Estimates for ideal, clean interfaces

Crystal & Functional & Remark & Interfacial work of separation [J m⁻²] \\
\hline
film of Co$_{2}$MnSi(110) on Bi$_{2}$O$_{2}$Se(112) & ML-estimated r²SCAN+rVV10 & this method failed a lab check: work of separation & 1.38 \\
C2/m NbTe2(20-1) on R-3m Sr3P2O8(0001) & ML-estimated r²SCAN+rVV10 & this method failed a lab check: work of separation & 0.34 \\